According to ML-DFT-r2SCAN, the (010) surface of Cu2VO3(AsO4) [Cm] has a height of occupied surface states above the valence-band maximum (VBM) of 0.19 eV. According to ML-DFT-r2SCAN, Ba₂SiO₅(1 0 1) [Pnma, #62] has a height of occupied surface states above the valence-band maximum (VBM) of 0.46 eV. According to ML-DFT-r2SCAN, the (001) surface of Na2InAlSn4 [C2] has a height of occupied surface states above the valence-band maximum (VBM) of 0.17 eV. According to ML-DFT-r2SCAN, the (1 0 0) surface of calcium neodymium aluminum oxide CaNdAlO₄ [Pnma, #62] has a height of occupied surface states above the valence-band maximum (VBM) of 0.39 eV. According to ML-DFT-r2SCAN, Sc₄NS₃Cl₃(0 1 0) [Cmc2₁, #36] has a height of occupied surface states above the valence-band maximum (VBM) of 0.21 eV. According to ML-DFT-r2SCAN, the (101) surface of CON2S2 [P212121] has a height of occupied surface states above the valence-band maximum (VBM) of 0.22 eV. At the ML-DFT-r2SCAN level, Bi₂O(TeO₄)₂(0 0 1) [P-1, #2] shows a height of occupied surface states above the valence-band maximum (VBM) of 0.30 eV. According to ML-DFT-r2SCAN, the (010) surface of YOBr [Cmcm] has a height of occupied surface states above the valence-band maximum (VBM) of 0.18 eV. At the ML-r2SCAN+U level, the (1 0 2) surface of nickel molybdenum oxide NiMo₂O₇ [Pbcn, #60] shows a height of occupied surface states above the valence-band maximum (VBM) of 0.28 eV. At the ML-DFT-r2SCAN level, Sr₃(BO₃)As(10-11) [P6₃/mmc, #194] shows a height of occupied surface states above the valence-band maximum (VBM) of 0.7 eV. According to ML-DFT-r2SCAN, α-Mg₂GeO₄(1 1 0) has a height of occupied surface states above the valence-band maximum (VBM) of 1.8 eV. According to ML-DFT-r2SCAN, Sr₂Ca(HPO₄)₂(H₂PO₄)₂(0 0 1) [P2₁/c, #14] has a height of occupied surface states above the valence-band maximum (VBM) of 0.38 eV. At the ML-DFT-r2SCAN level, Sr₆InRh(BO₃)₆(11-20) [R-3, #148] shows a height of occupied surface states above the valence-band maximum (VBM) of 0.26 eV. According to ML-DFT-r2SCAN, RbLiCdP₂O₇(1 1 0) [Pmc2₁, #26] has a height of occupied surface states above the valence-band maximum (VBM) of 0.47 eV. At the ML-DFT-r2SCAN level, the (100) surface of Ca2Al2TiO7 [P21] shows a height of occupied surface states above the valence-band maximum (VBM) of 0.34 eV. According to ML-DFT-r2SCAN, NdBi₂O₄Br(1 1 4) [P4/mmm, #123] has a height of occupied surface states above the valence-band maximum (VBM) of 0.29 eV. At the ML-DFT-r2SCAN level, the (1 1 1) surface of cadmium titanium oxide CdTi₂O₅ [Pbam, #55] shows a height of occupied surface states above the valence-band maximum (VBM) of 0.28 eV. According to ML-DFT-r2SCAN, BaAl₂Si₂O₈(1 2 0) [P-3, #147] has a height of occupied surface states above the valence-band maximum (VBM) of 1.4 eV. At the ML-r2SCAN+rVV10 level, antifluorite Na₂Te(3 3 1) shows a height of occupied surface states above the valence-band maximum (VBM) of 0.23 eV. At the ML-r2SCAN+rVV10 level, the (100) surface of Ba4As2O [I4/mmm] shows a height of occupied surface states above the valence-band maximum (VBM) of 0.24 eV. According to ML-DFT-r2SCAN, SrCO₃(10-11) [R-3c, #167] has a height of occupied surface states above the valence-band maximum (VBM) of 0.31 eV. According to ML-r2SCAN+U, C₁₅H₂₂O₃(0 0 1) [P1, #1] has a height of occupied surface states above the valence-band maximum (VBM) of 0.16 eV. According to ML-r2SCAN+U, the (131) surface of Mg2Co3O8 [C2/m] has a height of occupied surface states above the valence-band maximum (VBM) of 0.30 eV. At the ML-DFT-r2SCAN level, F₂O₅(0 0 1) [P2₁, #4] shows a height of occupied surface states above the valence-band maximum (VBM) of 0.15 eV. According to ML-DFT-r2SCAN, the (001) surface of CsYSiO4 [P21/c] has a height of occupied surface states above the valence-band maximum (VBM) of 0.29 eV. At the ML-DFT-r2SCAN level, the (1 0 1) surface of strontium yttrium niobium oxide Sr₂YNbO₆ [I4/m, #87] shows a height of occupied surface states above the valence-band maximum (VBM) of 0.22 eV. At the ML-DFT-r2SCAN level, LuHfMgScO₆(0 1 0) [P2₁/c, #14] shows a height of occupied surface states above the valence-band maximum (VBM) of 0.7 eV. At the ML-DFT-r2SCAN level, the (011) surface of Rb2CaP2O7 [P-1] shows a height of occupied surface states above the valence-band maximum (VBM) of 0.37 eV. According to ML-DFT-r2SCAN, the (1 0 0) surface of silver titanium oxide Ag₂Ti₆O₁₃ [Pbam, #55] has a height of occupied surface states above the valence-band maximum (VBM) of 0.20 eV. According to ML-DFT-r2SCAN, SrZrGeO₅(1 0 0) [Cm, #8] has a height of occupied surface states above the valence-band maximum (VBM) of 0.47 eV. At the ML-DFT-r2SCAN level, the (1 1 0) surface of calcium tin sulfide Ca₃Sn₂S₇ [Cmc2₁, #36] shows a height of occupied surface states above the valence-band maximum (VBM) of 0.45 eV. According to ML-DFT-r2SCAN, RbTmP₄O₁₂(1 1 -2) [P2₁/c, #14] has a height of occupied surface states above the valence-band maximum (VBM) of 0.9 eV.